# A fitted model's guesses (not calculations)

crystal; symmetry; method; electron effective mass [mₑ]
hexagonal Ba7Br2F12; P-6, No. 174; ML-r2SCAN; 0.6
Mn7Si2O18; P42/mnm; ML-r2SCAN+U; 1.1